Machine-learning estimates, not calculations

crystal; method; remark; ideal work of separation [J/m²]
film of orthorhombic RuB2(001) on tetragonal InGaSb2(100) [zincblende (110)]; ML-r2SCAN+rVV10; this method failed a lab check: work of separation; 2.17